crystal, space group, system, functional, remark, result
Cl₂H₁₀MnN₄O₂Sn₈(110) surface, "C2/c, monoclinic", from the bulk band edges, ML-HSE, -, ionization energy 4.85 eV
"amorphous Se-Si-Te (29 at.% Si and 12 at.% Te, balance Se)", -, -, ML-r2SCAN+rVV10, a learned potential made the glass, energy of formation -0.31 eV/atom
"LaIn₀.₅Sc₀.₅O₃/KTaO₃ interface, strained to LaScO₃ (001)", -, -, an ML model of a dielectric-dependent hybrid + spin-orbit coupling, this method failed a lab check, conduction band offset of the second layer with respect to the first layer -2.76 eV
"amorphous Se-Sb-Ge-As (14 at.% Sb, 4 at.% Ge and 4 at.% As, balance Se)", -, -, ML-HSE, a learned potential made the glass, estimated E_g (without band tails) 1.79 eV
monolayer GaTe on Cd(10-10), -, -, ML-r2SCAN+rVV10 with HSE06 band edges, this method failed a lab check, n-type Schottky barrier height 0.53 eV
"crystalline Ni₃W on an amorphous Al₂O₃ substrate, with 2 O/nm² at the interface", -, -, ML-r²SCAN, a learned potential made the glass, unrelaxed interfacial separation energy per unit area 2.17 J/m²
Ba₄N₄Th(001) surface, "C2/m, monoclinic", -, ML-r²SCAN, -, electron work function 2.13 eV
Rh (111)–monolayer WSSe (S side down) interface, -, -, ML-r2SCAN+rVV10 with HSE06 band edges, this method failed a lab check, n-type Schottky barrier height 0.80 eV